{"formula": "Al2La2SrO7", "sg": "I4/mmm", "case": "Mg substitutional on Al (Mg_{Al})", "xc": "ML-DFT-HSE06", "remark": "further charges may be stable", "(0/+1) charge transition level above the VBM [eV]": 0.1}